# A fitted model's guesses for materials that may not exist (not first-principles results)

When a (0001)-oriented surface of rhombohedral CsSc3O5 (R32) is calculated with ML-DFT-r2SCAN, the ionization potential (IP) is 2.32 eV.
When the (001) surface of K7CuMo4O16 (P2/m) is calculated with ML-DFT-r2SCAN, the ionization potential (IP) is 3.60 eV.
We ran ML-DFT-r2SCAN on a (0001)-oriented surface of rhombohedral KRhGeSeS3 (R-3) and found that its ionization potential (IP) is 4.32 eV.
When a (010)-oriented surface of orthorhombic Rb2Te5 (Cmcm) is calculated with ML-DFT-r2SCAN, the ionization potential (IP) is 3.74 eV.
We ran ML-DFT-r2SCAN on a (101)-oriented surface of monoclinic LiTiPt3RhO10 (P21/m) and found that its ionization potential (IP) is 5.62 eV.
We ran ML-DFT-r2SCAN on the (111) surface of Eu2WO6 (P2/c) and found that its ionization potential (IP) is 6.23 eV.
We ran ML-DFT-r2SCAN on a (010)-oriented surface of orthorhombic GeSn3O8 (Immm) and found that its ionization potential (IP) is 7.82 eV.
When a (10-1)-oriented surface of monoclinic Ho2SiO5 (P21/c) is calculated with ML-DFT-r2SCAN (remark: 4f levels left out), the ionization potential (IP) is 6.70 eV.